Surrogate-model predictions

[ML-estimated HSE06 hybrid DFT] theta-Al2O3 (space group C2/m, no. 12), Be interstitial paired with an Al self-interstitial (Be_i–Al_i) (remark: shallow levels aren't counted): E(2+/3+) - E_VBM = 4.35 eV
[estimated HSE06 hybrid DFT] HfO4Si (space group I41/amd, no. 141), Na interstitial paired with Hf-site C (Na_i–C_Hf): binding energy Eb for neutral pair from neutral constituents (energy cost of separating the pair) = 4.04 eV
[surrogate HSE06 hybrid DFT] wurtzite OZn (space group P63mc, no. 186), O-site Cl paired with Zn-site Be (Cl_O–Be_Zn): binding energy Eb for neutral pair from neutral constituents (energy cost of separating the pair) = 0.41 eV
[surrogate HSE06 hybrid DFT] HfO4Zr (space group Pc, no. 7), Mn interstitial paired with Zr-site Li (Mn_i–Li_Zr), an ordered alloy (remark: shallow levels aren't counted): E(2-/-) - E_VBM = 3.66 eV